Surrogate-model predictions

cubic Nb₃Sn(110) on hexagonal Ti₃SiC₂(0001) by ML-r2SCAN+rVV10 → work of separation 5.1 J/m2
cubic LaSb(100) on cubic SiC₂N₄(110) by ML-r2SCAN+rVV10 (remark: this method failed a lab check: work of separation) → work of separation 0.4 J/m2
hexagonal Lu(10-11) on hexagonal Pd₂Si(10-10) by ML-r2SCAN+rVV10 → work of separation 3.9 J/m2
cubic HoRh(111) on cubic PbF₂(111) by ML-r2SCAN+rVV10 (remark: this method failed a lab check: work of separation) → work of separation 1.7 J/m2